Machine-learning estimates, not calculations

crystal & case & method & binding energy at E_F = the host's own trapped hole's level [eV] \\
\hline
baddeleyite-type HfO2 & Br on the O sublattice in the first coordination shell of Y occupying one Hf site & ML-HSE06 & 0.69 \\